# Machine-learning estimates for materials that may not exist (not simulated directly)

YRh2 on CdS(10-10)
functional: ML-DFT-r2SCAN
interface energy: -0.42 J/m²

MgEr deposited on AlAs(001)
functional: ML-DFT-r2SCAN
interface energy: -1.02 J/m²